Estimated by a model fitted to DFT

Pm-3m NbRh3(100) on I4/mcm Ta2B(001) was studied in ML-estimated r2SCAN+rVV10, where its work of separation equals 5.4 J/m².
Within ML-estimated r2SCAN+rVV10, the TiO(001)/CaNb2O6(100) interface (remark: this method failed a lab check: work of separation) is found to have a work of separation of 1.3 J/m².
the Ba2ZnAs2(110)/CdCl2(0001) interface was studied in ML-estimated r2SCAN+rVV10, where its work of separation equals 0.3 J/m².
Within ML-estimated r2SCAN+rVV10, the V3S(101)/ZrNi3(10-11) interface is found to have a work of separation of 4.2 J/m².
Within ML-estimated r2SCAN+rVV10, the Nb3Si2(110)/AlF3(10-14) interface (remark: this method failed a lab check: work of separation) is found to have a work of separation of 1.5 J/m².
Within ML-estimated r2SCAN+rVV10, the Nb2Se(001)/hexagonal Co(0001) interface is found to have a work of separation of 2.1 J/m².
the MgCN2(01-12)/CsO(011) interface was studied in ML-estimated r2SCAN+rVV10, where its work of separation equals 0.3 J/m².
Within ML-estimated r2SCAN+rVV10, the NbSi2(0001)/CsICl2(01-12) interface (remark: this method failed a lab check: work of separation) is found to have a work of separation of 1.1 J/m².
Within ML-estimated r2SCAN+rVV10, P63/mmc K3Sb(10-10) on I41/amd TaBO4(100) is found to have a work of separation of 0.6 J/m².
the Pd3S(110)/CaTiO3(100) interface was studied in ML-estimated r2SCAN+rVV10 (remark: this method failed a lab check: work of separation), where its work of separation equals 0.7 J/m².
Pm-3m ThTe(110) on Pnma SrNbO3(010) was studied in ML-estimated r2SCAN+rVV10, where its work of separation equals 1.9 J/m².
Within ML-estimated r2SCAN+rVV10, F-43m AlAs(110) on R3m InSe(0001) is found to have a work of separation of 0.2 J/m².
Within ML-estimated r2SCAN+rVV10, Cmcm Pd3S(001) on Fm-3m LiCl(100) (remark: this method failed a lab check: work of separation) is found to have a work of separation of 0.7 J/m².
Fm-3m NbN(100) on P63/mmc Er(10-10) was studied in ML-estimated r2SCAN+rVV10, where its work of separation equals 2.9 J/m².
Within ML-estimated r2SCAN+rVV10, the TaSe3(001)/Cu(100) interface is found to have a work of separation of 1.5 J/m².
Pnma NiSi(001) on R-3m SrCeN2(10-14) was studied in ML-estimated r2SCAN+rVV10 (remark: this method failed a lab check: work of separation), where its work of separation equals 2 J/m².